* film of P6_3/mmc Pt2Si3(0001) on Pca2_1 ZrO2(110): ML-r2SCAN+rVV10 (remark: this method failed a lab check) work of separation 1.99 J m⁻²